According to ML-DFT-r2SCAN, Y₂HfPt₄Si₃ (I-4m2, tetragonal) has an unscreened free-carrier plasma energy ħω_p of 3.05 eV.

At the ML-r²SCAN+U and HSE06 level, InSnAsO₆ (P4₂nm, tetragonal) shows a maximum longitudinal piezoelectric voltage coefficient g33* of 9 mV m/N.